Surrogate-model predictions

1. Zr (0001) (P63/mmc)/Cr2AlC (0001) (P63/mmc) interface: ML-estimated r²SCAN+rVV10 work of separation 4.58 J/m^2